{"compound": "YIn3/3C-SiC(110) stack", "method": "ML-r2SCAN with HSE06 band edges", "remark": "this method failed a lab check", "Schottky barrier Φ_p [eV]": 1.56}
{"compound": "Gd/SiGe(100) stack", "method": "ML-r2SCAN with HSE06 band edges", "remark": "this method failed a lab check; 4f levels left out", "Schottky barrier Φ_p [eV]": 0.78}
{"compound": "Y2In on ZnTe(110)", "method": "ML-r2SCAN with HSE06 band edges", "remark": "this method failed a lab check", "Schottky barrier Φ_p [eV]": 1.29}
{"compound": "TaPd3 on Si(001), with segregated P", "method": "ML-r2SCAN with HSE06 band edges", "remark": "this method failed a lab check", "Schottky barrier Φ_p [eV]": 0.63}
{"compound": "AuCu/ZnTe(001) stack", "method": "ML-r2SCAN with HSE06 band edges", "remark": "this method failed a lab check", "Schottky barrier Φ_p [eV]": 0.69}
{"compound": "Co2Si/AlGaN2(10-10) stack", "method": "ML-r2SCAN with HSE06 band edges", "remark": "this method failed a lab check", "Schottky barrier Φ_p [eV]": 2.41}
{"compound": "Ti3Au/β-Ga2O3(100) stack", "method": "ML-r2SCAN with HSE06 band edges", "remark": "this method failed a lab check", "Schottky barrier Φ_p [eV]": 4.16}
{"compound": "Ca5Ag3/3C-SiC(110) stack", "method": "ML-r2SCAN with HSE06 band edges", "remark": "this method failed a lab check", "Schottky barrier Φ_p [eV]": 1.50}